Machine-learning estimates, not calculations

surrogate HSE run on monoclinic hafnium dioxide, Fe at an interstitial site neighboring Mg on the Hf site finished: binding energy (positive if they attract) (Mg_Hf(0) + Fe_i(+3) → Mg_Hf–Fe_i(+3)) = 1.22 eV
surrogate HSE run on 2H-tungsten(IV) sulfide (No. 194), vanadium at an interstitial site neighboring B on the W site finished: binding energy (positive if they attract) (B_W(-2) + vanadium_i(+1) → B_W–vanadium_i(-1)) = 2.92 eV
surrogate HSE run on AlN (P63mc), C migration by the interstitial mechanism, wurtzite, charge +4 finished: migration barrier = 1.96 eV
ML-predicted HSE run on alpha-quartz silicon(IV) oxide, C at an interstitial site neighboring Sn on the Si site (remark: shallow levels aren't counted) finished: transition level above valence band (+2/+1) = 2.08 eV
ML-HSE run on bixbyite In2O3 (Ia-3), Ge on In's site next to K on In's site finished: binding energy (positive if they attract) (Ge_In(+1) + K_In(0) → Ge_In–K_In(+1)) = 0.79 eV
surrogate HSE run on baddeleyite (zirconium oxide), Cl on the O site neighboring C on the Zr site finished: binding energy (positive if they attract) (C_Zr(-4) + Cl_O(+1) → C_Zr–Cl_O(-3)) = 2.84 eV
ML-predicted HSE run on indium gallium zinc oxide (No. 10), N on the O site neighboring Be on the In site, atomically ordered alloy finished: binding energy (positive if they attract) (Be_In(0) + N_O(+4) → Be_In–N_O(+4)) = 2.82 eV
surrogate HSE run on cubic diamond (carbon), substitutional Pd dopant neighboring a substitutional Mg dopant finished: binding energy (positive if they attract) (Mg_C(0) + Pd_C(0) → Mg_C–Pd_C(0)) = 6.47 eV
ML-HSE run on zincblende indium monophosphide, In vacancy defect neighboring Ga on the P site (remark: shallow levels aren't counted) finished: transition level above valence band (+2/+1) = 0.28 eV
surrogate HSE run on gallium(III) antimonide-I, interstitial Sb neighboring Li at an interstitial site finished: binding energy (positive if they attract) (Li_i(+1) + Sb_i(+1) → Li_i–Sb_i(+2)) = 0.03 eV
ML-predicted HSE run on elemental silicon-I, Li at an interstitial site neighboring Be at an interstitial site finished: binding energy (positive if they attract) (Fermi level at the conduction band's bottom) = 0.45 eV
surrogate HSE run on B1 magnesium monoxide, Sn on the Mg site neighboring Sc on the Mg site finished: binding energy (positive if they attract) (Sc_Mg(+1) + Sn_Mg(0) → Sc_Mg–Sn_Mg(+1)) = 0.19 eV
surrogate HSE run on ordered Hf0.5Zr0.5O2 (No. 7), S on the O site neighboring C on the Zr site, atomically ordered alloy finished: binding energy (positive if they attract) (C_Zr(-4) + S_O(0) → C_Zr–S_O(-4)) = 1.96 eV
ML-estimated HSE run on zincblende zinc monoselenide (No. 216), O at an interstitial site neighboring O on the Se site (remark: shallow levels aren't counted) finished: transition level above valence band (+1/0) = 0.02 eV
ML-predicted HSE run on alpha-aluminium oxide, Si on the O site neighboring Li on the Al site (remark: shallow levels aren't counted) finished: transition level above valence band (-2/-3) = 5.39 eV
ML-HSE run on 4H-SiC (P63mc), Ga on Si's site next to interstitial Ni (remark: shallow levels aren't counted) finished: transition level above valence band (0/-1) = 1.71 eV
estimated HSE run on sphalerite zinc telluride, La on the Zn site neighboring Fe on the Zn site finished: binding energy (positive if they attract) (Fe_Zn(0) + La_Zn(+1) → Fe_Zn–La_Zn(+1)) = 0.16 eV
estimated r²SCAN run on gallium monoarsenide (No. 216), Cr diffusing interstitially, zinc-blende, net charge 0 finished: migration barrier = 0.6 eV
ML-HSE run on wurtzite zinc monoxide, H at an interstitial site neighboring Mo on the Zn site finished: binding energy (positive if they attract) (Mo_Zn(+3) + H_i(+1) → Mo_Zn–H_i(+4)) = -1.44 eV
ML-predicted r²SCAN run on lanthanum aluminum oxide (No. 167), Cl diffusing interstitially, rhombohedral, triply positive finished: migration barrier = 2.04 eV
estimated HSE run on rutile titanium(IV) oxide, titanium divacancy (remark: shallow levels aren't counted) finished: transition level above valence band (0/-4) = 1.11 eV
estimated HSE run on beta-Si3N4 (P63/m), B on Si's site next to interstitial Na (remark: shallow levels aren't counted) finished: transition level above valence band (+1/0) = 0.26 eV
ML-HSE run on zircon-type hafnium(IV) silicate, Hf vacancy defect neighboring Ga on the Hf site finished: binding energy (positive if they attract) (Ga_Hf(-1) + v_Hf(+2) → Ga_Hf–v_Hf(+1)) = 0.84 eV
ML-estimated r²SCAN run on zirconium(III) nitride (No. 225), diffusion of N-site Al via N vacancies, rock-salt finished: migration barrier = 4.06 eV